Within ML-r2SCAN+rVV10, the CuZn(110)/SnO2(110) interface (remark: this method failed a lab check) is found to have an ideal work of separation of 1.5 J/m².